Estimated by a model fitted to DFT

Within ML-estimated HSE06, Ta occupying one Hf site and the Mo_Hf substitutional defect side by side in HfO2 [Pca21] (remark: shallow levels aren't counted) is found to have a transition level below conduction band (-7/-8) of 0.16 eV.

Within estimated HSE06, the N_C substitutional defect next to a single Bi atom replacing C in zinc-blende SiC is found to have a binding energy (positive if they attract) (Bi_C(0) + N_C(+1) + e⁻ → Bi_C–N_C(0)) of 0.44 eV.